Surrogate-model predictions

When B on Be's site next to Na on Be's site in wurtzite BeO [P63mc] is calculated with ML-HSE06, the binding energy with the Fermi level at the conduction band's bottom is -1.71 eV.

We ran ML-HSE06 on an interstitial N atom adjacent to the Al_C substitutional defect in C [Fd-3m] and found that its binding energy for all-neutral constituents is 3 eV.

When Be substituting for Ga immediately neighbouring the Ca-on-Ga substitution in cubic GaAs is calculated with ML-estimated HSE06, the binding energy for all-neutral constituents is 0.1 eV.

We ran estimated HSE06 on the Cl_N substitutional defect as a nearest neighbour of substitutional Re on the Ga site in wurtzite GaN [P63mc] and found that its charge-conserving binding energy for Cl_N(+2) + Re_Ga(+1) → Cl_N–Re_Ga(+3) is -0.9 eV.

When the C_La-O_i complex in A-La2O3 is calculated with surrogate HSE06 (remark: shallow levels aren't counted), the energy of the +2/+1 transition above the valence band top is 1.05 eV.

We ran ML-predicted HSE06 on B on Zr moving with a neighbouring V_Zr in charge state -5 in ZrO2 [P42/nmc] (tetragonal) and found that its migration enthalpy is 2.4 eV.

When interstitially diffusing C with charge +2 in SnO (tetragonal) is calculated with ML-predicted r2SCAN, the diffusion barrier is 1.04 eV.

When Ta on Hf's site next to interstitial Li in monoclinic HfO2 [P21/c] is calculated with estimated HSE06, the energy gain upon Ta_Hf(-1) + Li_i(+1) → Ta_Hf–Li_i(0) is 0.57 eV.

We ran ML-HSE06 on lanthanum at a silicon site next to a sodium atom occupying a silicon site in diamond cubic Si (remark: shallow levels aren't counted) and found that its transition level above valence band (+1/0) is 0.6 eV.

We ran surrogate HSE06 on the nearest-neighbour configuration of the C-on-O substitution and a single Sc atom replacing Ga in beta-Ga2O3 [C2/m] (remark: shallow levels aren't counted) and found that its transition level for +1/0 relative to the VBM is 2.52 eV.

We ran ML-HSE06 on one Sb atom in place of a host Zn atom and one Cr atom in an interstitial position side by side in InGaZnO4 [P2/m] (an ordered alloy) (remark: shallow levels aren't counted) and found that its energy of the +5/+3 transition above the valence band top is 1.28 eV.

When Zr(i) in the +2 charge state in SnO2 (rutile) is calculated with ML-estimated r2SCAN, the migration barrier is 1.28 eV.

We ran ML-predicted r2SCAN on Ni in interstitial configuration in the +4 charge state in tetragonal SrTiO3 and found that its long-range migration barrier is 2.34 eV.

We ran estimated r2SCAN on interstitial Cu carrying total charge 0 in MoS2 [P63/mmc] (bulk 2H) and found that its migration energy is 0.58 eV.

We ran ML-HSE06 on the Ge-on-Al substitution and the W_Al substitutional defect on neighbouring sites in α-Al2O3 (remark: shallow levels aren't counted) and found that its 0/-1 charge-state transition energy above the VBM is 5.69 eV.

When a nearest-neighbor pair of O replacing an As atom and Nb substituting for Al in B3 AlAs is calculated with ML-HSE06, the binding energy (positive if they attract) (between neutral defects) is 1.13 eV.

When a complex of Fe replacing a Ge atom and interstitial Cu in rutile GeO2 is calculated with ML-estimated HSE06, the binding energy with pair and constituents neutral is 3.24 eV.

When P occupying one B site immediately neighbouring Si at a site normally held by B in zinc-blende BAs is calculated with ML-estimated HSE06, the defect-pair binding energy for P_B(+1) + Si_B(+1) → P_B–Si_B(+2) is -0.41 eV.

When the 1NN complex of In occupying one Sc site with As occupying one Sc site in cubic Sc2O3 [Ia-3] is calculated with estimated HSE06 (remark: shallow levels aren't counted), the ε(-2/-4) referenced to the valence band edge is 5.52 eV.

When a complex of one F atom in place of a host C atom and Al at a site normally held by Si at nearest-neighbour separation in 4H-SiC [P63mc] is calculated with ML-estimated HSE06 (remark: shallow levels aren't counted), the +2/0 charge-state transition energy above the VBM is 1.56 eV.

We ran ML-predicted r2SCAN on Co on interstitial sites carrying total charge +2 in AlN (wurtzite) and found that its migration enthalpy is 1.62 eV.

When diffusing Mn interstitials carrying total charge -1 in SiGe [F-43m] (ordered zinc-blende) is calculated with surrogate HSE06, the diffusion barrier is 0.73 eV.

We ran estimated HSE06 on the Zr-on-Hf substitution in the first coordination shell of the Hf_i defect in hafnon, HfSiO4 and found that its reaction energy gain for Zr_Hf(0) + Hf_i(+3) → Zr_Hf–Hf_i(+3) is 0.36 eV.

When N interstitial [0] in ZnS [F-43m] (zinc-blende) is calculated with estimated r2SCAN, the migration barrier is 1.51 eV.